# Predictions of a model fitted to DFT for real and hypothetical materials (not first-principles results)

At the ML-hybrid DFT (HSE06) level, the (101) surface of NaSbTeO6 (Imma) (from the bulk band edges) shows an E$_{vac}$ − E$_{VBM}$ of 7.30 eV.

According to ML-DFT (r2SCAN), the (0001) surface of ZnMg5As4 (P-3m1) (from the bulk band edges) has an E$_{vac}$ − E$_{VBM}$ of 3.99 eV.

At the ML-hybrid DFT (HSE06) level, the (10-1) surface of CsH19C7N4O7 (P21/c) (from the bulk band edges) shows an E$_{vac}$ − E$_{VBM}$ of 6.59 eV.

According to ML-hybrid DFT (HSE06), C$_{16}$H$_{13}$N$_3$O (011) (Pc) (from the bulk band edges) has an E$_{vac}$ − E$_{VBM}$ of 5.73 eV.

According to ML-hybrid DFT (HSE06), MnCoAgF$_6$ (301) (C2) (from the bulk band edges) has an E$_{vac}$ − E$_{VBM}$ of 7.24 eV.

At the ML-hybrid DFT (HSE06) level, ClF (110) (Cmc2$_1$) (from the bulk band edges) shows an E$_{vac}$ − E$_{VBM}$ of 8.34 eV.

According to ML-hybrid DFT (HSE06), Zn$_2$Be$_2$B$_6$SeO$_{12}$ (011) (P$\bar{1}$) (from the bulk band edges) has an E$_{vac}$ − E$_{VBM}$ of 7.91 eV.

At the ML-r²SCAN+rVV10 level, Ca$_5$As$_3$H (11$\bar{2}$4) (P6$_3$/mcm) (from the bulk band edges) shows an E$_{vac}$ − E$_{VBM}$ of 3.42 eV.

At the ML-hybrid DFT (HSE06) level, RuCa$_2$SrH$_8$ (0001) (P$\bar{3}$m1) (from the bulk band edges) shows an E$_{vac}$ − E$_{VBM}$ of 4.22 eV.

At the ML-r²SCAN+U level, MnRbAs$_2$O$_7$ (110) (P2$_1$/c) (from the bulk band edges) shows an E$_{vac}$ − E$_{VBM}$ of 6.22 eV.

At the ML-DFT (r2SCAN) level, ZrF$_4$ (112) (P2$_1$/c) (from the bulk band edges) shows an E$_{vac}$ − E$_{VBM}$ of 10.89 eV.

At the ML-hybrid DFT (HSE06) level, CaSiO$_3$ (10$\bar{1}$) (C2/c) (from the bulk band edges) shows an E$_{vac}$ − E$_{VBM}$ of 8.54 eV.

At the ML-DFT (r2SCAN) level, Co$_2$Be$_2$O$_5$ (010) (Cc) (from the bulk band edges) shows an E$_{vac}$ − E$_{VBM}$ of 6.33 eV.

At the ML-hybrid DFT (HSE06) level, ordered AlSb$_{0.25}$As$_{0.75}$ (210) (P$\bar{4}$3m) (from the bulk band edges) shows an E$_{vac}$ − E$_{VBM}$ of 5.49 eV.

At the ML-hybrid DFT (HSE06) level, Bi$_2$Ba$_2$O$_5$ (112) (P2$_1$/c) (from the bulk band edges) shows an E$_{vac}$ − E$_{VBM}$ of 4.90 eV.

According to ML-DFT (r2SCAN), the (103) surface of MgCa2S3 (Immm) (from the bulk band edges) has an E$_{vac}$ − E$_{VBM}$ of 5.06 eV.